All results below come from a machine-learned surrogate that estimates what the named method would give; none is a calculation or measurement. Some random noise has been added.

The estimated HSE06 defect-defect binding energy for the nearest-neighbour pair of an interstitial S atom and Ru at an interstitial site in SiGe, ordered as zinc blende (the real alloy is random) (remark: all defects neutral) is 0.92 eV.
In this work, the association energy (energy released on pairing, with all species neutral) for substitutional Ti on the Si site as a nearest neighbour of Li occupying one Si site in Si at the estimated HSE06 level is 2.4 eV.
As for the defect in Ge (Fd-3m) made by adding the Nb interstitial to the vacancy-centred Mg2V cluster, the trapping energy (energy released when the neutral cluster binds one more neutral interstitial) with estimated HSE06 comes out at 2.1 eV.
If you need the interstitial-to-cluster binding energy for the defect in Ge (Fd-3m) made by adding a single W interstitial to the Sn2V complex (remark: all defects neutral), estimated HSE06 gives 2.6 eV.
Within the estimated HSE06 approximation, the incremental binding energy (separate cluster and interstitial minus the combined complex, all neutral) for the dopant-decorated vacancy In3V in germanium after capturing a single Pt interstitial takes the value 2.3 eV.
The short answer is that the estimated HSE06 pair binding energy (energy of the isolated neutral defects minus that of the neutral pair) for substitutional Zn adjacent to substitutional Cl in Ge is 1.26 eV.
The estimated HSE06 number for the interstitial binding energy (relative to the existing neutral cluster and a distant neutral interstitial, positive if bound) of a vacant site bordered by two As in substitutional positions in silicon with vanadium at an interstitial site attached is about 2.8 eV.
The short answer is that the estimated HSE06 binding energy (neutral pair relative to its separate neutral parts, positive if bound) for a defect pair in SiGe, ordered as zinc blende (the real alloy is random) with an extra Pt atom between lattice sites next to an extra Cr atom between lattice sites is 1.2 eV.
Within the estimated HSE06 approximation, the pair binding energy for a substitutional Br atom next to a single B atom replacing Ge in Ge (Fd-3m) (remark: all defects neutral) takes the value 1.2 eV.
